P3221 SiO2(01-11) on I-42d CuInS2(110)
functional: ML-r2SCAN+rVV10 with HSE06 band edges
valence offset (film less substrate): -3.41 eV

Ba0.5Sr0.5Ti0.5Ge0.5O3–SrSn0.5Zr0.5O3 heterointerface, pseudomorphic on CaHfO3(001)
functional: an ML model of a dielectric-dependent hybrid with spin–orbit coupling
remark: this method failed a lab check
hole barrier from the first layer into the second: 0.82 eV

Sc2O2S in C2/m
functional: ML-r2SCAN meta-GGA
remark: without LO-TO splitting
top optical phonon: 600 cm-1

Bi0.5Y0.5ScO3–YGaO3 heterointerface, pseudomorphic on BaSn0.25Ti0.75O3(001)
functional: an ML model of a dielectric-dependent hybrid with spin–orbit coupling
remark: this method failed a lab check
hole barrier from the first layer into the second: 0.87 eV

Hf2Ga on AlN(000-1)
functional: ML-r2SCAN with HSE06 band edges
remark: this method failed a lab check
electron barrier: 1.71 eV

Na2Ho2La2SO10 in P2_1/c
functional: ML-r2SCAN meta-GGA
remark: without LO-TO splitting
top optical phonon: 950 cm-1

V in Pm-3n, dilute Nb impurity
functional: ML-r2SCAN meta-GGA
heat of solution from its element: 0.42 eV

fcc Ag, dilute Ru impurity
functional: ML-r2SCAN meta-GGA
heat of solution from its element: 2.03 eV

Bi(0001) on MgF2(100) (rutile structure)
functional: ML-r2SCAN+rVV10 with HSE06 band edges
electron barrier: 2.29 eV

HfSc3ZnSi2Ge3Pd6 in I-4m2
functional: ML-r2SCAN meta-GGA
shear modulus: 52 GPa

InP covered by a-Ca0.8Si0.2O1.2
functional: ML-r2SCAN with hybrid band edges
remark: a learned potential made the glass; this method failed a lab check
electron barrier: 2.55 eV

amorphous MgO-Al2O3-SiO2 (20.5 mol% SiO2 and 13.6 mol% Al2O3, balance MgO)
functional: ML-r2SCAN meta-GGA
remark: a learned potential made the glass
formation energy: -2.95 eV/atom

Ti7Pb16SiO32 in I222
functional: ML-r2SCANh
predicted band gap: 3.06 eV

stack with a mixed oxide of lead (75%) and thorium (25%) between amorphous SiO2 and amorphous HfO2
functional: ML-r2SCAN meta-GGA
remark: a learned potential made the glass; this method failed a lab check; the HfO2 is largely crystalline
threshold shift: -0.741 V

thallium copper fluoride (Tl3Cu2F7) in P2/m
functional: ML-HSE06 hybrid DFT
predicted band gap: 3.30 eV

thallium molybdenum fluoride (Tl2MoF5) in C2/c, (1 1 0) face, from the bulk band edges
functional: ML-HSE06 hybrid DFT
ionization energy: 5.41 eV

Fm-3m Xe(100) on I222 Ag2BaSnS4(001)
functional: ML-r2SCAN+rVV10 with HSE06 band edges
valence offset (film less substrate): -3.06 eV

CaCr(SeO4)2 in I-4m2
functional: ML-r2SCAN+U and HSE06
electronic permittivity: 3.15

CsB3O5 in P2_1, temperature: 300
functional: ML-r2SCAN meta-GGA
mean lattice thermal conductivity with one isotope of each element at 300 K by the Boltzmann equation in r2SCAN: 1.59 W/(m K)

rubidium copper chloride (RbCuCl3) in P6_122
functional: ML-r2SCAN+rVV10 and HSE06
static permittivity: 6.46

Ca3Au2Al9 intermetallic in Immm
functional: ML-r2SCAN meta-GGA
plasma frequency: 3.90 eV

Lu5Si3/Si (001) Schottky junction, with segregated Er
functional: ML-r2SCAN meta-GGA
interface energy: 0.60 J/m²

Cu2(TeH2)F3 in Pmmn, (102) surface
functional: ML-r2SCAN meta-GGA
surface energy: 0.13 J/m2

Ge20H15PBa in P-1
functional: ML-r2SCAN+rVV10
hole mass: 0.83 m_e